Machine-learning estimates, not calculations

When P-4m2 AlInP2(100) [zincblende (110)] on I4/m CsAgO(110) is calculated with ML-r2SCAN+rVV10, the work of interfacial separation is 0.46 J m⁻².
When Pm-3m ScAl3(110) on Fm-3m Cs2TeCl6(110) is calculated with ML-r2SCAN+rVV10 (remark: this method failed a lab check: work of separation), the work of interfacial separation is 1 J m⁻².
We ran ML-r2SCAN+rVV10 on the TiAl(101)/TiAl-ended Ti3AlC(111) interface (remark: this method has passed no lab check, and failed one on pairs that react) and found that its work of separation (WoS) is 3.98 J m⁻².
We ran ML-r2SCAN+rVV10 on a B2 TiRe(110)/cubic YZn(110) stack and found that its work of interfacial separation is 3.49 J m⁻².